A fitted model's guesses for materials that may not exist.

Crystal; Theory; Remark; Formation energy E_f [eV atom⁻¹]
amorphous strontium silicon scandium oxynitride (Si/(Sr+Si+Sc) = 0.31, Sc/(Sr+Si+Sc) = 0.07, N/(N+O) = 0.32); ML-r²SCAN; a learned potential made the glass; -2.44
amorphous S0.49As0.28Sb0.23; ML-r2SCAN+D3; a learned potential made the glass; -0.09
amorphous S0.62Bi0.18Ga0.1As0.07Se0.03; ML-r2SCAN+D3; a learned potential made the glass; -0.28
amorphous silicon scandium aluminum oxynitride (Sc/(Si+Sc+Al) = 0.23, Al/(Si+Sc+Al) = 0.1, N/(N+O) = 0.34); ML-r²SCAN; a learned potential made the glass; -2.40
amorphous silicon yttrium titanium oxynitride (Y/(Si+Y+Ti) = 0.3, Ti/(Si+Y+Ti) = 0.11, N/(N+O) = 0.37); ML-r²SCAN; a learned potential made the glass; -2.48
amorphous silicon yttrium aluminum oxynitride (Y/(Si+Y+Al) = 0.35, Al/(Si+Y+Al) = 0.18, N/(N+O) = 0.26); ML-r²SCAN; a learned potential made the glass; -2.75
amorphous strontium silicon aluminum oxynitride (Si/(Sr+Si+Al) = 0.31, Al/(Sr+Si+Al) = 0.21, N/(N+O) = 0.05); ML-r²SCAN; a learned potential made the glass; -3.09
amorphous silicon scandium aluminum oxynitride (Sc/(Si+Sc+Al) = 0.2, Al/(Si+Sc+Al) = 0.12, N/(N+O) = 0.29); ML-r²SCAN; a learned potential made the glass; -2.47
amorphous Ta59In41 oxide; ML-r²SCAN; a learned potential made the glass; -2.59
amorphous Se0.71Sb0.14Ge0.09As0.06; ML-r2SCAN+D3; a learned potential made the glass; -0.09
amorphous Sb12Si12Te76; ML-r2SCAN+D3; a learned potential made the glass; 0.05
amorphous Al0.71Sr0.29O1.35; ML-r²SCAN; a learned potential made the glass; -3.18
amorphous S0.61Se0.26Ga0.13; ML-r2SCAN+D3; a learned potential made the glass; -0.13
amorphous Te0.4Ge0.32S0.13Ga0.08Si0.07; ML-r2SCAN+D3; a learned potential made the glass; -0.09
amorphous silicon yttrium aluminum oxynitride (Y/(Si+Y+Al) = 0.32, Al/(Si+Y+Al) = 0.16, N/(N+O) = 0.38); ML-r²SCAN; a learned potential made the glass; -2.48
amorphous Si53Y47 oxynitride with 23% N; ML-r²SCAN; a learned potential made the glass; -2.89